compound, symmetry, theory, result
Tl2LiAsF6, Fm-3m, ML-r²SCAN, hole mass 2.87 m_e
Pd23Ti6, Fm-3m, ML-GGA-PBEsol, electron-phonon resistivity at 300 K 37.2 micro-ohm cm
ReNiAs, Pnma, ML-r²SCAN, electron-phonon resistivity at 300 K 67 micro-ohm cm
Er2P12S15 (011) surface, P2_12_12, ML-r2SCAN+rVV10, surface energy per unit area 0.24 J/m^2